Compound; Symmetry; System; Theory; Result
Th2InFe2Ag; I41md; (310) surface; ML-RPBE; DFT-RPBE adsorption energy E_ads of S -2.72 eV
Ni3BiN; P63/mmc; (0001) surface; an ML model of the study of adsorption in HSE06 (starting from r2SCAN's structures); energy of hydrogen adsorption with the Heyd–Scuseria–Ernzerhof (HSE06) functional -0.55 eV
rhombohedral BeSnO₃; R3̄, no. 148; (011̄2)-oriented surface; an ML model of the study of adsorption in HSE06+D4 (starting from r2SCAN's structures); H* adsorption energy ΔE_ads (hybrid DFT, HSE06+D4) -0.81 eV
Ce2V2C3; C2/m; (31-1) surface; ML-BEEF-vdW, on RPBE's structures; O adsorption energy (BEEF-vdW) -2.65 eV